Q: What does ML-DFT-r2SCAN give for Ca3Au on amorphous HfSiO4 (remark: a learned potential made the glass; this method failed a lab check)?
A: The EWF is 3.69 eV.

Task: estimate the ML-DFT-r2SCAN result for amorphous HfO$_{2}$ with a NbSn metal gate (remark: a learned potential made the glass; this method failed a lab check).
Answer: EWF 4.32 eV

Q: What does ML-DFT-r2SCAN give for Hf3Mo on amorphous HfSiO4 (remark: a learned potential made the glass; this method failed a lab check)?
A: The EWF is 3.92 eV.

Task: estimate the ML-DFT-r2SCAN result for crystalline HfZrN2 on amorphous ZrO2 (remark: a learned potential made the glass; this method failed a lab check).
Answer: EWF 3.63 eV